Estimated by a model fitted to DFT

Crystal  Functional  Remark  Result
tetragonal InBi(102) deposited on monoclinic As₂Te₃(201)  ML-estimated r²SCAN+rVV10  this method failed a lab check: work of separation  separation work 0.32 J m⁻²
rhombohedral MoB₂(101̄4) deposited on tetragonal BaTe₃(100)  ML-estimated r²SCAN+rVV10  this method failed a lab check: work of separation  separation work 1.67 J m⁻²
cubic Rb₂TeCl₆(100) deposited on rock-salt KI(100)  ML-estimated r²SCAN+rVV10  -  separation work 0.16 J m⁻²
tetragonal FeNi(001) deposited on orthorhombic RuGa₂(010)  ML-estimated r²SCAN+rVV10  this method failed a lab check: work of separation  separation work 3.45 J m⁻²
L10 NbIr(101) deposited on C49 ZrSi₂(010)  ML-estimated r²SCAN+rVV10  -  separation work 4.55 J m⁻²
Cr(110)/TaSi₂(112̄1) (C40 structure) interface  ML-estimated r²SCAN+rVV10  this method has passed no lab check, and failed one on pairs that react  ideal work of separation (W_sep) 4.24 J m⁻²
cubic Cs₂SnCl₆(110) deposited on cubic LuNiSb(110)  ML-estimated r²SCAN+rVV10  -  separation work 1.49 J m⁻²
RuAl(110)/CeO₂(110) (fluorite structure) interface  ML-estimated r²SCAN+rVV10  this method failed a lab check: a work of adhesion's change between two substrates  ideal work of separation (W_sep) 2 J m⁻²
AlB2-type YbSi₂(101̄1) deposited on monoclinic HfO₂(101̄)  ML-estimated r²SCAN+rVV10  this method failed a lab check: work of separation  separation work 1.29 J m⁻²
TiN(001) on CaTiO3(100) (orthorhombic perovskite structure)  ML-estimated r²SCAN+rVV10  this method failed a lab check: a work of adhesion's change between two substrates  ideal work of separation (W_sep) 1.35 J m⁻²
orthorhombic CoB(001) deposited on C15 YNi₂(100)  ML-estimated r²SCAN+rVV10  -  separation work 4.09 J m⁻²
cubic ScAl₃(100) deposited on cubic TaC(100)  ML-estimated r²SCAN+rVV10  -  separation work 1.89 J m⁻²
rhombohedral Ca₂Pt₃O₈(0001) deposited on wolframite InNbO₄(010)  ML-estimated r²SCAN+rVV10  -  separation work 0.83 J m⁻²
Ti(0001)/Si-terminated La₂SiO₅(010) (X1 oxyorthosilicate structure) interface  ML-estimated r²SCAN+rVV10  this method failed a lab check: a work of adhesion's change between two substrates  ideal work of separation (W_sep) 1.72 J m⁻²
P63/mmc Ta2AlC(0001) on Fm-3m Pd(110)  ML-estimated r²SCAN+rVV10  -  separation work 5.46 J m⁻²
I4/mmm Th2N2Te(101) on Pnma BaCu2S2(101)  ML-estimated r²SCAN+rVV10  -  separation work 1.11 J m⁻²